Estimated by a model fitted to DFT

Within ML-r²SCAN+rVV10, IrO$_2$(101) [P4$_2$/mnm]/TaN(100) [Fm$\bar{3}$m] is found to have a separation work of 4.26 J/m².
Within ML-r²SCAN+rVV10, ZrB$_{12}$(111) [Fm$\bar{3}$m]/ScS(100) [Fm$\bar{3}$m] is found to have a separation work of 3.09 J/m².